| Crystal | Space group | Functional | ħω_p (intraband, unscreened) [eV] |
|---|---|---|---|
| Mg14AgSc | Amm2 | ML-r²SCAN | 4.32 |